{"formula": "LaZr4Pt5", "sg": "P4/mmm", "xc": "ML-r2SCAN", "interband contribution to ε2 at 2 eV": 13.2}
{"formula": "LiHo₂AgSe₂S₂", "sg": "I4₁md, #109", "xc": "ML-r2SCAN", "me* in the ab plane [m_0]": 0.41}
{"formula": "CsSn₂", "sg": "C2/m, #12", "case": "substitutional Ni on the Sn site, under the most favorable growth conditions for the defect", "xc": "ML-r2SCAN+rVV10 with HSE06 band edges", "remark": "further charges may be stable", "energy of formation for net charge -1 with the electron chemical potential at the VBM [eV]": 1.99}
{"formula": "Sc₄Zn₂GaPt₂Au₅", "sg": "P6̄, #174", "xc": "ML-r2SCAN", "reflectance trough wavelength [nm]": 476}
{"formula": "GdGaGe₂Te₇CO₂", "sg": "P2₁/c, #14", "case": "evaluated at temperature T = 300 K", "xc": "ML-r2SCAN", "90% quantile of the κL-weighted phonon frequency distribution [cm⁻¹]": 97}
{"formula": "Ti2BeCr2CuO8", "sg": "P4", "xc": "ML-r2SCAN+U shifted to the HSE06 gap", "birefringence at a wavelength of 589 nm": 0.206}
{"formula": "CrSb3O8", "sg": "R-3m", "xc": "ML-r2SCAN+rVV10", "avg. Im ε_inter for λ from 800 to 2500 nm": 1.6}
{"formula": "Sr4Ir2In3", "sg": "C2/m", "xc": "ML-r2SCAN", "reflectance at 450 nm [%]": 43.1}
{"formula": "Sb₂TeS₂", "sg": "Pnma, #62", "xc": "ML-r2SCAN+SOC", "conduction-band spin-splitting constant α [eV Å]": 0.0000}
{"formula": "Sr2Cu4Al3Sn", "sg": "P-4m2", "xc": "ML-r2SCAN", "D(EF) [per eV per atom]": 0.431}
{"formula": "Ba4Ca2Th2SbAsI14", "sg": "P2/m", "xc": "ML-r2SCAN+rVV10 shifted to the HSE06 gap", "α at 589 nm (direct transitions only) [per μm]": 3.9}
{"formula": "TiVPt₂", "sg": "P4/mmm, #123", "xc": "ML-r2SCAN", "Debye temperature (ΘD) [K]": 390}